Learned estimates of DFT results for real and hypothetical materials (not calculations)

[ML-DFT-r2SCAN] TiRh3/Si(111) Schottky junction, with interfacial Zn: interface energy = -0.8 J/m²
[ML-DFT-r2SCAN] RuB2/InAlP2(001) Schottky junction: interface energy = 1.4 J/m²